Estimated by a model fitted to DFT

surrogate r2SCAN+rVV10 predicts that P42/mnm GeO2(100) on P63/mmc WS2(0001) has an interface separation energy of 0.32 J m-2.
surrogate r2SCAN+rVV10 predicts that I4/mcm Ta2Ni(110) on Pnma GeS(100) (remark: this method failed a lab check: work of separation) has an interface separation energy of 3.28 J m-2.